Surrogate-model predictions

silicon, sulfur replacing a silicon atom paired with an extra, interstitial fluorine atom by surrogate HSE06 -> binding energy (positive if they attract) (Fermi level at mid-gap) 1.53 eV
wurtzite AlN, S on N's site next to interstitial Li by surrogate HSE06 -> binding energy in the neutral charge state 1.13 eV